Learned estimates of DFT results for possibly hypothetical materials (not simulated directly)

| compound | symmetry | theory | conduction-band effective mass [m₀] |
|---|---|---|---|
| F2 Te1 Th1 | P4/nmm | ML-r²SCAN+rVV10 | 0.58 |
| Co17 F2 H20 N4 O3 S1 | P1 | ML-r²SCAN+rVV10 | 7.3 |
| F8 Ni3 Rb2 | C2/m | ML-r²SCAN+U | 14.2 |
| Mg2Sc2Te2S3 | P-3m1 | ML-r²SCAN+rVV10 | 0.73 |